Estimates, from a fitted model

# ML-estimated bulk modulus [gigapascals]; ML-estimated modulus of elasticity [GPa]; ML-estimated heat of formation [eV/atom]
SrAl3Pd2: 97 130 -0.74
Al₀.₈Co₆.₁₂Ni₀.₂W₀.₈₈: 216 270 -0.11
Dy₃B₆IrRu₉: 240 280 -0.48
Rb₃PtCl₅: 13.7 18 -1.70
NdNbGe₂O₈: 132 140 -2.66
B₄Mo: 254 538 -0.29
TeFe2P2 (I4/mmm): 101 200 -0.39
cobalt diboride: 255 340 -0.19
tetragonal dirubidium pentafluoroaluminate (P4/mmm, #123): 27.4 38 -3.53
Ce₀.₈₅Pr₀.₁₅Cd₀.₇Sb₂: 63 78 -0.84
ytterbium disilicide: 84 130 -0.55
CsLiAlP₂BO₉: 58 100 -2.82
Nd₄Hf₂SiS₁₂: 74 90 -1.98
Ca₂Ti₂Ni₂Te₃O₁₄: 77 120 -2.15
Nb₃NiO₆: 191 210 -2.44
YSi₁₂: 90 130 -0.09
rhombohedral Bi₀.₃₄Sb₁.₆₆Te₃ (R-3m, #166): 38.6 49 -0.13
RbInGa₆S₁₁: 36.6 51 -1.01
NaFe₂P₂: 63 110 -0.56
PH₄As₄O₆Br: 20.4 27 -1.00
Ge2H6S: 8.1 15 0.01
SeF2: 16.0 22 -1.39
lutetium sesquiselenide: 55 74 -2.02
Pd3Se8As2: 20.4 29 -0.24
CaBe₁₃: 100 220 -0.07
As₂LaPt₂: 125 120 -0.98
niobium subcarbide: 236 290 -0.60
monoclinic ErTlS₂O₈ (C2/c, #15): 47.9 59 -2.11
PdIr: 266 310 0.07
Ta0.96P0.83Ir0.04: 213 290 -0.87
MgH₃: 34.8 70 -0.12
scandium sesquiselenide: 56 80 -1.91